Neural-network predictions for materials that may not exist

According to ML-r²SCAN+U+rVV10 shifted to the HSE06 gap, Be2F7 (Pc) has a long-wavelength birefringence of 0.230.